Surrogate-model predictions

Compound	Symmetry	Case	Theory	Remark	Result
wurtzite GaN	-	extra Cl atom between lattice sites next to one As atom in place of a host N atom	ML-estimated HSE06	shallow levels aren't counted	+2/+1 charge-state transition energy above the VBM 0.19 eV
HfO2	Pca21	La on Hf's site next to S on O's site	ML-HSE06	-	energy released by the reaction La_Hf(-1) + S_O(+2) → La_Hf–S_O(+1) 0.81 eV